ML-r²SCAN with HSE06 band edges gives a Cr dopant on a Si site in Ba₂ZnSi₂O₇ [C2/c, monoclinic] (in the growth limit that most favours this defect) (remark: further charges may be stable) a formation energy for EF in the middle of the band gap of 0.86 eV.

ML-r²SCAN with HSE06 band edges predicts that a S dopant on a Zr site in ZnZrNb₂O₈ [P2, monoclinic] (in the growth limit that most favours this defect) (remark: further charges may be stable) has a formation energy for EF in the middle of the band gap of 1.34 eV.

ML-r²SCAN with HSE06 band edges predicts that P on As's site in KAs [P212121] (in the growth that favours it most) (remark: further charges may be stable) has a formation energy for EF in the middle of the band gap of 0.04 eV.

an ML model of the study of a defect (r²SCAN, against HSE06's band edges) predicts that interstitial H in Sr₃Ga₂O₆ [I4/mmm, tetragonal] (remark: further charges may be stable) has a defect formation energy at mid-gap under the most favorable growth conditions of 0.47 eV.

ML-r²SCAN with HSE06 band edges predicts that a F dopant on a Se site in Cu₂TiSe₃ [C2/m, monoclinic] (in the growth limit that most favours this defect) (remark: further charges may be stable) has a formation energy for EF in the middle of the band gap of 1.28 eV.

ML-r²SCAN with HSE06 band edges gives a Rh dopant on a Ga site in FeGa₃ [P4₂/mnm, tetragonal] (in the growth limit that most favours this defect) (remark: further charges may be stable) a formation energy for EF in the middle of the band gap of 1.83 eV.

ML-r²SCAN with HSE06 band edges gives a S dopant on a F site in BaMgF₄ [Cmc2₁, orthorhombic] (in the growth limit that most favours this defect) (remark: further charges may be stable) a formation energy for EF in the middle of the band gap of 2.39 eV.

ML-r²SCAN with HSE06 band edges gives interstitial Cu in Sr₂ScGaO₅ [Ima2, orthorhombic] (in the growth limit that most favours this defect) (remark: further charges may be stable) a formation energy for EF in the middle of the band gap of 2.26 eV.

ML-r²SCAN+rVV10 with HSE06 band edges predicts that interstitial H in Cd₂SeS [P4̄m2, tetragonal] (in the growth limit that most favours this defect) (remark: further charges may be stable) has a formation energy for EF in the middle of the band gap of 1.20 eV.

ML-r²SCAN with HSE06 band edges predicts that interstitial H in AlO [Pnnm, orthorhombic] (in the growth limit that most favours this defect) (remark: further charges may be stable) has a formation energy for EF in the middle of the band gap of 1.56 eV.

ML-r²SCAN+rVV10 with HSE06 band edges predicts that a Dy vacancy in DyTlPo₆Se₃S₂ [Cm, monoclinic] (in the growth limit that most favours this defect) (remark: further charges may be stable) has a formation energy for EF in the middle of the band gap of 1.15 eV.

ML-r²SCAN with HSE06 band edges gives N on O's site in MgGeO3 [Cmcm] (in the growth that favours it most) (remark: further charges may be stable) a formation energy for EF in the middle of the band gap of 2.75 eV.

an ML model of the study of a defect (r²SCAN, against HSE06's band edges) predicts that interstitial H in Ba₂Ta₂O₇ [Cmcm, orthorhombic] (remark: further charges may be stable) has a defect formation energy at mid-gap under the most favorable growth conditions of -0.35 eV.

ML-r²SCAN with HSE06 band edges predicts that an O vacancy in BaCa₃O₄ [Cmmm, orthorhombic] (in the growth limit that most favours this defect) (remark: further charges may be stable) has a formation energy for EF in the middle of the band gap of -0.65 eV.

ML-r²SCAN+rVV10 with HSE06 band edges predicts that a N dopant on a Te site in GeAsTe₃ [R3̄, rhombohedral] (in the growth limit that most favours this defect) (remark: further charges may be stable) has a formation energy for EF in the middle of the band gap of 2.77 eV.

ML-r²SCAN with HSE06 band edges predicts that a F dopant on an O site in Tm₂Ti₂O₇ [Fd3̄m, cubic] (in the growth limit that most favours this defect) (remark: further charges may be stable) has a formation energy for EF in the middle of the band gap of -0.96 eV.

ML-r²SCAN with HSE06 band edges predicts that a Tb dopant on a Ge site in Ag₂HgGeS₄ [Pc, monoclinic] (in the growth limit that most favours this defect) (remark: further charges may be stable) has a formation energy for EF in the middle of the band gap of 1.68 eV.

ML-r²SCAN with HSE06 band edges predicts that N on O's site in Lu3Al5O12 [Ia-3d] (in the growth that favours it most) (remark: further charges may be stable) has a formation energy for EF in the middle of the band gap of 1.99 eV.

ML-r²SCAN with HSE06 band edges gives an In dopant on a Zr site in CaZrV₂O₈ [I4̄m2, tetragonal] (in the growth limit that most favours this defect) (remark: further charges may be stable) a formation energy for EF in the middle of the band gap of 1.57 eV.

ML-r²SCAN+rVV10 with HSE06 band edges gives a Pd dopant on a Hg site in MgHgTe₂ [I4̄2d, tetragonal] (in the growth limit that most favours this defect) (remark: further charges may be stable) a formation energy for EF in the middle of the band gap of 1.32 eV.

ML-r²SCAN with HSE06 band edges gives interstitial F in TaVO₅ [P2₁/c, monoclinic] (in the growth limit that most favours this defect) (remark: further charges may be stable) a formation energy for EF in the middle of the band gap of 1.68 eV.

ML-r²SCAN with HSE06 band edges predicts that Au vacancy in AuN4 [P41212] (in the growth that favours it most) (remark: further charges may be stable) has a formation energy for EF in the middle of the band gap of 0.81 eV.

an ML model of the study of a defect (r²SCAN+rVV10, against HSE06's band edges) predicts that interstitial H in Cs₃TlBi₂ [Ibam, orthorhombic] (remark: further charges may be stable) has a defect formation energy at mid-gap under the most favorable growth conditions of 0.95 eV.

ML-r²SCAN with HSE06 band edges predicts that a Cl dopant on an O site in La₃YO₆ [Ia3̄, cubic] (in the growth limit that most favours this defect) (remark: further charges may be stable) has a formation energy for EF in the middle of the band gap of -0.14 eV.

an ML model of the study of a defect (r²SCAN, against HSE06's band edges) gives a P dopant on a Si site in SiC [P6₃mc, hexagonal] (remark: further charges may be stable) a defect formation energy at mid-gap under the most favorable growth conditions of 0.05 eV.

ML-r²SCAN with HSE06 band edges gives an O vacancy in C₂H₃AgN₆O₂ [P2₁/c, monoclinic] (in the growth limit that most favours this defect) (remark: further charges may be stable) a formation energy for EF in the middle of the band gap of 0.77 eV.

ML-r²SCAN+rVV10 with HSE06 band edges predicts that F on Se's site in MoSeS [R3m] (in the growth that favours it most) (remark: further charges may be stable) has a formation energy for EF in the middle of the band gap of 1.35 eV.

ML-r²SCAN with HSE06 band edges predicts that a Gd dopant on a Ga site in Ga₂GeS [I4̄2d, tetragonal] (in the growth limit that most favours this defect) (remark: further charges may be stable) has a formation energy for EF in the middle of the band gap of 2.52 eV.

ML-r²SCAN+rVV10 with HSE06 band edges predicts that P on S's site in Bi2S3 [Pnma] (in the growth that favours it most) (remark: further charges may be stable) has a formation energy for EF in the middle of the band gap of 0.94 eV.

ML-r²SCAN with HSE06 band edges predicts that a Li dopant on a Mg site in MgTiO₃ [R3c, rhombohedral] (in the growth limit that most favours this defect) (remark: further charges may be stable) has a formation energy for EF in the middle of the band gap of 0.41 eV.

ML-r²SCAN+rVV10 with HSE06 band edges predicts that interstitial H in In₇AlAs₈ [F4̄3m, cubic] (in the growth limit that most favours this defect) (remark: further charges may be stable) has a formation energy for EF in the middle of the band gap of 1.59 eV.

ML-r²SCAN+rVV10 with HSE06 band edges predicts that a C dopant on an As site in Ge₂SiAs₃ [C2/m, monoclinic] (in the growth limit that most favours this defect) (remark: further charges may be stable) has a formation energy for EF in the middle of the band gap of 2.26 eV.